Read every value below as a machine-learned estimate of what the stated method would give, not as a calculation or measurement. Some random noise has been added.

The short answer is that the ML-predicted r²SCAN interfacial work of separation for the Co(0001)/Al-ended Ti₂AlC(0001) junction incorporating 1.2e15 atoms/cm² of Al (remark: not checked against measurements) is 2.33 J m-2.
ML-predicted HSE06 | a Li–Ca defect pair (Li_i–Ca_Ga) in zinc-blende GaSb (F-43m) | E_bind (neutral defects, isolated defects minus complex) | 1.29 eV
The predicted segregation energy (minimum dopant energy over interface sites minus its energy within the semiconductor) for a substitutional Al atom at the Si(111) face beneath a layer of ScNi₂Ga (remark: an idealized interface), using ML-predicted r²SCAN, is -1.9 eV.
The short answer is that the ML-predicted HSE06 binding energy (positive if they attract) (between neutral defects) for the (Be_Ge + Re_Ge) complex in zinc blende SiGe (alloy in an ordered configuration) is -0.2 eV.
Result for the H interstitial attached to the vacancy-dopant cluster S2V in α-Ge (remark: all defects neutral), ML-predicted HSE06 level, binding energy of the added interstitial: about 2.1 eV.
The binding energy (positive if they attract) (between neutral defects) obtained with ML-predicted HSE06 for a Mn–Hf defect pair (Mn_i–Hf_i) in rutile SnO2 (P4_2/mnm) is about -0.2 eV.
Q: What is the ML-predicted HSE06 Eb (neutral defects, > 0 is attractive) for the La(Si)–Scᵢ center in zinc-blende Si₀.₅Ge₀.₅ (ordered alloy structure)? A: 2.5 eV.
For a vacancy of O next to interstitial Co in HfSiO4 (I41/amd), ML-predicted HSE06 gives the pairing energy (positive = bound) for neutral pair from neutral constituents as 3.4 eV.
Note that the ML-predicted HSE06 binding energy (positive if they attract) (between neutral defects) for the Pd–C complex (PdSi–CN) in β-silicon nitride is about 2.3 eV.
Based on ML-predicted r²SCAN, the segregation energy (best interface site versus semiconductor bulk, negative values favour pile-up) for B occupying one Si site at an interface site in the PdSn₃ (relaxed from COD 1536193)/Si(100) stack (remark: an idealized interface) is estimated at -0.48 eV.
Estimated incremental binding energy (separate cluster and interstitial minus the combined complex, all neutral) for one Ta atom in an interstitial position trapped by the AsV cluster in α-germanium (ML-predicted HSE06): 3.16 eV.
When rock salt-type TaN(110) coated with Ag(001), with 7.3e14 N atoms per square centimetre at the boundary (remark: this method has passed no lab check, and failed one on pairs that react) is treated with ML-predicted r2SCAN+rVV10, the relaxed separation work (lower of the values for leaving the impurity on the film or on the substrate) is 1.19 J m-2.
Next is the N–Fe complex (N_i–Fe_Ga) in gallium(III) antimonide (GaSb), where ML-predicted HSE06 puts the complex binding energy (positive means attraction) for neutral defects at 1.8 eV.
Applied to the Au–O complex (Au_Ge–O_i) in zinc-blende SiGe (chemically ordered alloy), ML-predicted HSE06 gives the binding energy of the complex (positive = bound) for neutral pair from neutral constituents as 0.2 eV.
We consider a complex of Ni in an interstitial position and Cu substituting for Si in zinc-blende Si<sub>0.5</sub>Ge<sub>0.5</sub> (F-43m, no. 216, atomically ordered alloy), for which the ML-predicted HSE06 binding energy E<sub>b</sub> (positive = bound) for neutral defects is 1.3 eV.
